Rough figures, taken from calculations and perturbed at random

formula	symmetry	system	theory	remark	E<sub>c</sub> − ε(+/-) [eV]
α-alumina	#167	hydrogen–vacancy defect pair (H<sub>i</sub>–V<sub>O</sub>)	approximate HSE06	the atom fills the vacancy	1.02